Machine-learning estimates, not calculations

crystal & case & method & result \\
\hline
sapphire (Al$_2$O$_3$) & N–Li defect pair ($\mathrm{N_{i}}$–$\mathrm{Li_{Al}}$) & ML-predicted HSE06 hybrid DFT & binding energy (positive if they attract) (Li_Al(-2) + N_i(+2) → Li_Al–N_i(0)) 2.87 eV \\
monoclinic HfO$_2$ & Sn–N defect pair ($\mathrm{Sn_{Hf}}$–$\mathrm{N_{O}}$) & estimated HSE06 hybrid DFT & binding energy (positive if they attract) (N_O(+3) + Sn_Hf(0) → N_O–Sn_Hf(+3)) 0.59 eV \\